Estimated by a model fitted to DFT

Crystal	Space group	Case	Functional	Remark	Result
monoclinic HfO2	P21/c	interstitial Be next to interstitial K	ML-estimated HSE	-	binding energy (positive means attraction) for neutral pair from neutral constituents 0.59 eV
indium phosphide	-	Ga_{P}-V_{In} pair	estimated HSE	-	binding energy (positive means attraction) for Fermi energy at mid-gap 3.08 eV
2H-tungsten diselenide	-	V_{W}-Se_{i} pair	ML-estimated HSE	shallow levels aren't counted	(1-/2-) thermodynamic transition level below the conduction band edge 0.52 eV
sapphire (alumina)	-	Ca_{Al}-Sc_{Al} pair	ML-predicted HSE	shallow levels aren't counted	(0/1-) thermodynamic transition level above the valence band edge 1.14 eV
zinc oxide	-	V_{O}-Ni_{i} pair	ML-predicted HSE	-	binding energy (positive means attraction) for V_{O}[2+] + Ni_{i}[1+] -> (V_{O}–Ni_{i})[3+] -0.84 eV
hexagonal La2O3	P-3m1	Nb on La's site next to interstitial C	ML-estimated HSE	shallow levels aren't counted	(2+/0) thermodynamic transition level above the valence band edge 3.27 eV
aluminum nitride	-	Nb_{Al}-Ti_{Al} pair	ML-predicted HSE	-	binding energy (positive means attraction) for Fermi energy at the valence band edge -1.01 eV
cubic YAG	Ia-3d, No. 230	migration of the I_{O}–V_{O} pair, garnet, 3+ charge state	estimated r²SCAN	-	migration barrier 2.46 eV
zincblende boron nitride	-	C_{N}-La_{B} pair	ML-HSE	shallow levels aren't counted	(2+/1+) thermodynamic transition level above the valence band edge 0.31 eV
molybdenite (molybdenum disulfide)	P63/mmc, No. 194	In_{Mo}-Ta_{Mo} pair	ML-HSE	-	binding energy (positive means attraction) for Fermi energy at mid-gap -0.72 eV
zinc selenide	-	interstitial Co diffusion, neutral charge state	ML-r²SCAN	-	migration barrier 0.3 eV
zincblende silicon carbide	-	B_{C}-Pd_{C} pair	estimated HSE	-	binding energy (positive means attraction) for B_{C}[1+] + Pd_{C}[2+] -> (B_{C}–Pd_{C})[3+] 0.92 eV
C	Fd-3m	As on C's site next to In on C's site	ML-estimated HSE	-	binding energy (positive means attraction) for As_{C}[1+] + In_{C}[1+] -> (As_{C}–In_{C})[2+] -0.5 eV
m-zirconia	-	Cl_{O}-In_{Zr} pair	ML-predicted HSE	-	binding energy (positive means attraction) for Fermi energy at mid-gap 0.88 eV
tetragonal hafnium silicate	I41/amd, No. 141	interstitial Ar diffusion, zircon-type, neutral charge state	ML-estimated r²SCAN	-	migration barrier 0.14 eV
cadmium telluride	-	interstitial Ti diffusion, 1+ charge state	estimated HSE	-	migration barrier 1.1 eV
beta-silicon nitride	-	Sn_{Si}-Y_{Si} pair	surrogate HSE	-	binding energy (positive means attraction) for neutral pair from neutral constituents 0.07 eV
bromellite (beryllium oxide)	-	V_{O}-Cl_{i} pair	surrogate HSE	-	binding energy (positive means attraction) for V_{O}[0] + Cl_{i}[0] -> (V_{O}–Cl_{i})[0] 2.65 eV
zincblende SiGe	-	Ga_{Si}-Fe_{i} pair, atomically ordered alloy	ML-HSE	-	binding energy (positive means attraction) for Ga_{Si}[1-] + Fe_{i}[1+] -> (Ga_{Si}–Fe_{i})[0] 0.41 eV
alpha-quartz silica	P3221, No. 154	Si_{O}-C_{i} pair	ML-predicted HSE	-	binding energy (positive means attraction) for Si_{O}[1+] + C_{i}[1+] -> (Si_{O}–C_{i})[2+] 4.48 eV
cubic boron arsenide	-	Sc_{B}-V_{B} pair	ML-estimated HSE	-	binding energy (positive means attraction) for Sc_{B}[0] + V_{B}[0] + h⁺ -> (Sc_{B}–V_{B})[1+] 0.85 eV
silicon	-	Al_{Si}-Au_{Si} pair	ML-estimated HSE	shallow levels aren't counted	(0/1-) thermodynamic transition level above the valence band edge 0.61 eV
β-gallium oxide	-	Cd_{Ga}-Be_{i} pair	ML-HSE	shallow levels aren't counted	(2+/1+) thermodynamic transition level above the valence band edge 0.19 eV
alpha-quartz germanium dioxide	P3121, No. 152	Al_{Ge}-Cu_{i} pair	ML-HSE	-	binding energy (positive means attraction) for neutral pair from neutral constituents 4.82 eV
sinoite (disilicon dinitride oxide)	-	B_{Si}-In_{Si} pair	surrogate HSE	shallow levels aren't counted	(0/1-) thermodynamic transition level above the valence band edge 1.24 eV
HfZrO4	Pc	B on Hf's site next to W on Zr's site, an ordered alloy	ML-estimated HSE	-	binding energy (positive means attraction) for neutral pair from neutral constituents 3.02 eV
ceria (CeO2)	Fm-3m, No. 225	I_{O}-Mn_{i} pair	surrogate HSE	-	binding energy (positive means attraction) for neutral pair from neutral constituents 0.65 eV
CuAu-I ordered InGaAs2	P-4m2, No. 115	Li_{Ga}-Mn_{Ga} pair, atomically ordered alloy	ML-predicted HSE	-	binding energy (positive means attraction) for Fermi energy at the conduction band edge -0.46 eV
GaSb	F-43m	Hf migration by the vacancy mechanism, zinc-blende, on Ga's site, paired with a vacancy of Ga, charge +2	ML-estimated HSE	-	migration barrier 1.85 eV
CaF2	Fm-3m	Cl on F's site next to a vacancy of F	estimated HSE	-	binding energy (positive means attraction) for Cl_{F}[0] + V_{F}[1-] -> (Cl_{F}–V_{F})[1-] 0.4 eV
germanium	-	Ga_{Ge}-Zn_{Ge} pair	surrogate HSE	shallow levels aren't counted	(2-/3-) thermodynamic transition level below the conduction band edge 0.25 eV
magnesium oxide	-	Se_{O}-V_{O} pair	surrogate HSE	shallow levels aren't counted	(1+/0) thermodynamic transition level above the valence band edge 3.84 eV